Estimates from a network trained on simulations for real and hypothetical materials (not calculations):

When P6/mmm YSi2(10-11) on P63/mmc MoTe2(0001) is calculated with ML-r2SCAN+rVV10 (remark: this method failed a lab check), the W_sep is 0.44 J/m^2.